Properties predicted by machine learning for materials that may not exist:

Formula  Space group  Functional  Remark  Result
C3Ca2Cs2O9  R3, no. 146  ML-r²SCAN  -  electronic permittivity 2.57
amorphous Zr0.8Ca0.2O1.8 on GaP  -  ML-r2SCAN with hybrid band edges  a learned potential made the glass; this method failed a lab check  electron barrier 1.14 eV
Mg2N4Ni6SnTa  Pmma, no. 51  ML-r2SCAN+rVV10  -  bulk modulus 186 GPa
interface between HfMn and zirconia  -  ML-r²SCAN  a learned potential made the glass; this method failed a lab check  effective work function 3.72 eV